Compound  Space group  Case  Functional  Remark  Result
BaO6  P41212  at 300 K  ML-DFT-r2SCAN  -  monoisotopic lattice thermal conductivity 1.02 W/(m·K)
cubic Pd₁₃Te₃ (100)/rhombohedral AlF₃ (11-20) Schottky contact  -  -  ML-r2SCAN+rVV10 with HSE06 band edges  this method failed a lab check  n-type SBH 2.39 eV
Pd₅TlTe₂  I4/mmm  -  ML-r2SCAN+rVV10  -  rigidity modulus 25.6 GPa
TeO₃ (tellurium trioxide)  P-1  neutral missing O atom (V_O), O-rich limit  ML-DFT-r2SCAN  -  E_form 1.68 eV
NaCr3O8  I-4  neutral O vacancy, O-rich  ML-DFT-r2SCAN  -  E_form 2.70 eV
Pt₂Si contact to Ge (001)  -  -  ML-r2SCAN with HSE06 band edges  this method failed a lab check  n-type SBH 0.65 eV
a-Hf₀.₈Ge₀.₂O₂/4H-SiC interface  -  -  ML-r2SCAN with hybrid band edges  a learned potential made the glass; this method failed a lab check  electron injection barrier 0.89 eV
CuSc₃O₆  Pbam  Se at the O position (Se_O)  ML-r2SCAN with HSE06 band edges  further charges may be stable  (0/-) CTL above the VBM 2.01 eV